Crystal & Space group & Method & Remark & Result \\
\hline
TlSbO$_4$(10-1) surface & P2/c, monoclinic & ML-r²SCAN & - & surface energy per unit area 1.06 J m-2 \\
Cu$_3$Ni$_6$Sb$_2$P$_4$ & P-3m1, trigonal & ML-r²SCAN & - & estimated band-gap energy 0.00 eV \\
LaTa$_6$Sn$_6$ & P6/mmm, hexagonal & ML-r²SCAN & - & shear elastic modulus 87 GPa \\
AgMg$_2$InSe$_4$ & Cm, monoclinic & ML-r2SCAN+rVV10 & without LO-TO splitting & highest Γ-point phonon frequency 311 1/cm \\